Estimated by a model fitted to DFT

ML-estimated r²SCAN+rVV10 run on BaS3(101) covered by CeO2(111) finished: work of separation W_sep = 0.62 J/m2
ML-estimated r²SCAN+rVV10 run on film of Li(110) on TaN(110) (rock salt type) (remark: this method has passed no lab check, and failed one on pairs that react) finished: work of separation W_sep = 2.53 J/m2
ML-estimated r²SCAN+rVV10 run on Mo3Ge(100) covered by Sc3InN(100) finished: work of separation W_sep = 2.94 J/m2
ML-estimated r²SCAN+rVV10 run on ScS(100) covered by YRh2(100) finished: work of separation W_sep = 2.11 J/m2
ML-estimated r²SCAN+rVV10 run on Cr3C2(001) covered by Os(10-10) finished: work of separation W_sep = 6.02 J/m2
ML-estimated r²SCAN+rVV10 run on P42/mnm MoO2(001) on Pm-3m TbMg(100) finished: work of separation W_sep = 3.82 J/m2
ML-estimated r²SCAN+rVV10 run on YF3(101) covered by TaN(11-20) [P-6m2] (remark: this method failed a lab check: work of separation) finished: work of separation W_sep = 0.96 J/m2
ML-estimated r²SCAN+rVV10 run on Mg(10-10) covered by TaB2(10-12) finished: work of separation W_sep = 2.29 J/m2